Q: What does ML-r²SCAN+U give for BaCo₂(As₂O₇)₂ (C2/c)?
A: The density ρ is 4.56 g/cm³.